Surrogate-model predictions:

Within ML-r²SCAN with hybrid band edges, a-Dy0.8Si0.2O1.6 on a GaAs substrate (remark: a learned potential made the glass; this method failed a lab check; 4f levels left out) is found to have a conduction band offset of Dy0.8Si0.2O1.6 with respect to GaAs of 2.18 eV.
a-Zr0.8Er0.2O1.9 on a SiGe substrate was studied in ML-r²SCAN with hybrid band edges (remark: a learned potential made the glass; this method failed a lab check; 4f levels left out), where its conduction band offset of Zr0.8Er0.2O1.9 with respect to SiGe equals 1.67 eV.
a-Nb0.8Si0.2Te2.06N0.23 on a 4H-SiC substrate was studied in ML-r²SCAN with hybrid band edges (remark: a learned potential made the glass; this method failed a lab check), where its conduction band offset of Nb0.8Si0.2Te2.06N0.23 with respect to 4H-SiC equals 0.42 eV.
a-Al0.8Y0.2O1.5 on a Si3Ge substrate was studied in ML-r²SCAN with hybrid band edges (remark: a learned potential made the glass; this method failed a lab check), where its conduction band offset of Al0.8Y0.2O1.5 with respect to Si3Ge equals 1.93 eV.
a-Ta0.9Al0.1O2.4 on a 1L-WS2 substrate was studied in ML-r²SCAN with hybrid band edges (remark: a learned potential made the glass; this method failed a lab check), where its conduction band offset of Ta0.9Al0.1O2.4 with respect to WS2 equals 0.70 eV.
Within ML-r²SCAN with hybrid band edges, a-Be0.5Tb0.5O1.71N0.19 on a GaN substrate (remark: a learned potential made the glass; this method failed a lab check; 4f levels left out) is found to have a conduction band offset of Be0.5Tb0.5O1.71N0.19 with respect to GaN of 1.79 eV.
a-Be0.6B0.4O0.73N0.31 on an InGaSb2 substrate was studied in ML-r²SCAN with hybrid band edges (remark: a learned potential made the glass; this method failed a lab check), where its conduction band offset of Be0.6B0.4O0.73N0.31 with respect to InGaSb2 equals 4.11 eV.
a-Y2O3 on a 1L-MoS2 substrate was studied in ML-r²SCAN with hybrid band edges (remark: a learned potential made the glass; this method failed a lab check), where its conduction band offset of Y2O3 with respect to MoS2 equals 3.39 eV.
Within ML-r²SCAN with hybrid band edges, amorphous P0.8Ti0.2O2.4 on 4H-SiC (remark: a learned potential made the glass; this method failed a lab check) is found to have a conduction band offset of P0.8Ti0.2O2.4 with respect to 4H-SiC of 2.37 eV.
amorphous AlTmO3 on monolayer WSe2 was studied in ML-r²SCAN with hybrid band edges (remark: a learned potential made the glass; this method failed a lab check; 4f levels left out), where its conduction band offset of AlTmO3 with respect to WSe2 equals 2.12 eV.
a-Lu0.7La0.3O1.5 on a GaN substrate was studied in ML-r²SCAN with hybrid band edges (remark: a learned potential made the glass; this method failed a lab check), where its conduction band offset of Lu0.7La0.3O1.5 with respect to GaN equals 1.51 eV.
a-Zr0.6Ta0.4O2.2 on a Si substrate was studied in ML-r²SCAN with hybrid band edges (remark: a learned potential made the glass; this method failed a lab check), where its conduction band offset of Zr0.6Ta0.4O2.2 with respect to Si equals 0.86 eV.
Within ML-r²SCAN with hybrid band edges, a-LaYO3 on a Si substrate (remark: a learned potential made the glass; this method failed a lab check) is found to have a conduction band offset of LaYO3 with respect to Si of 1.73 eV.
Within ML-r²SCAN with hybrid band edges, amorphous Ge0.6Al0.4O1.8 on SiGe3 (remark: a learned potential made the glass; this method failed a lab check) is found to have a conduction band offset of Ge0.6Al0.4O1.8 with respect to SiGe3 of 1.36 eV.
Within ML-r²SCAN with hybrid band edges, a-Si0.6Dy0.4O1.8 on a 1L-MoS2 substrate (remark: a learned potential made the glass; this method failed a lab check; 4f levels left out) is found to have a conduction band offset of Si0.6Dy0.4O1.8 with respect to MoS2 of 2.90 eV.
Within ML-r²SCAN with hybrid band edges, a-Si0.7Ta0.3O2.15 on a Ga2AsP substrate (remark: a learned potential made the glass; this method failed a lab check) is found to have a conduction band offset of Si0.7Ta0.3O2.15 with respect to Ga2AsP of 1.79 eV.
Within ML-r²SCAN with hybrid band edges, a-In0.7Sr0.3O1.35 on a GaN substrate (remark: a learned potential made the glass; this method failed a lab check) is found to have a conduction band offset of In0.7Sr0.3O1.35 with respect to GaN of -0.96 eV.
Within ML-r²SCAN with hybrid band edges, a-Nb2Ti2O9 on a Si3Ge substrate (remark: a learned potential made the glass; this method failed a lab check) is found to have a conduction band offset of Nb2Ti2O9 with respect to Si3Ge of 0.32 eV.
a-Nb0.6Sn0.4O2.3 on a 4H-SiC substrate was studied in ML-r²SCAN with hybrid band edges (remark: a learned potential made the glass; this method failed a lab check), where its conduction band offset of Nb0.6Sn0.4O2.3 with respect to 4H-SiC equals -0.31 eV.
a-La0.6Mg0.4O1.3 on a 4H-SiC substrate was studied in ML-r²SCAN with hybrid band edges (remark: a learned potential made the glass; this method failed a lab check), where its conduction band offset of La0.6Mg0.4O1.3 with respect to 4H-SiC equals 0.16 eV.
Within ML-r²SCAN with hybrid band edges, a-Al0.6Ho0.4O1.5 on a GaN substrate (remark: a learned potential made the glass; this method failed a lab check; 4f levels left out) is found to have a conduction band offset of Al0.6Ho0.4O1.5 with respect to GaN of 2.03 eV.
Within ML-r²SCAN with hybrid band edges, a-La0.9Ca0.1O1.24N0.14 on a 1L-WS2 substrate (remark: a learned potential made the glass; this method failed a lab check) is found to have a conduction band offset of La0.9Ca0.1O1.24N0.14 with respect to WS2 of 2.74 eV.
a-Ti0.8La0.2O1.63N0.18 on a GaN substrate was studied in ML-r²SCAN with hybrid band edges (remark: a learned potential made the glass; this method failed a lab check), where its conduction band offset of Ti0.8La0.2O1.63N0.18 with respect to GaN equals 0.64 eV.
amorphous Ge0.6Sc0.4O1.8 on AlGaAs2 was studied in ML-r²SCAN with hybrid band edges (remark: a learned potential made the glass; this method failed a lab check), where its conduction band offset of Ge0.6Sc0.4O1.8 with respect to AlGaAs2 equals 0.53 eV.
Within ML-r²SCAN with hybrid band edges, a-Ba0.7P0.3O1.45 on a 4H-SiC substrate (remark: a learned potential made the glass; this method failed a lab check) is found to have a conduction band offset of Ba0.7P0.3O1.45 with respect to 4H-SiC of 1.02 eV.
amorphous Si0.6Tb0.4O1.8 on monolayer MoTe2 was studied in ML-r²SCAN with hybrid band edges (remark: a learned potential made the glass; this method failed a lab check; 4f levels left out), where its conduction band offset of Si0.6Tb0.4O1.8 with respect to MoTe2 equals 2.23 eV.
Within ML-r²SCAN with hybrid band edges, amorphous B1O1.29Ge0.14 on 4H-SiC (remark: a learned potential made the glass; this method failed a lab check) is found to have a conduction band offset of B1O1.29Ge0.14 with respect to 4H-SiC of 3.09 eV.
a-Ti0.7Y0.3O1.85 on a Si substrate was studied in ML-r²SCAN with hybrid band edges (remark: a learned potential made the glass; this method failed a lab check), where its conduction band offset of Ti0.7Y0.3O1.85 with respect to Si equals 0.40 eV.
a-Nb0.8Pa0.2O1.71N0.19 on a 3C-SiC substrate was studied in ML-r²SCAN with hybrid band edges (remark: a learned potential made the glass; this method failed a lab check), where its conduction band offset of Nb0.8Pa0.2O1.71N0.19 with respect to 3C-SiC equals 0.55 eV.
Within ML-r²SCAN with hybrid band edges, a-Si0.8Pr0.2O1.9 on a Ge substrate (remark: a learned potential made the glass; this method failed a lab check; 4f levels left out) is found to have a conduction band offset of Si0.8Pr0.2O1.9 with respect to Ge of 3.93 eV.
a-Y0.7B0.3O1.5 on a GaN substrate was studied in ML-r²SCAN with hybrid band edges (remark: a learned potential made the glass; this method failed a lab check), where its conduction band offset of Y0.7B0.3O1.5 with respect to GaN equals 2.13 eV.
Within ML-r²SCAN with hybrid band edges, a-LaN on a GaN substrate (remark: a learned potential made the glass; this method failed a lab check) is found to have a conduction band offset of LaN with respect to GaN of 0.09 eV.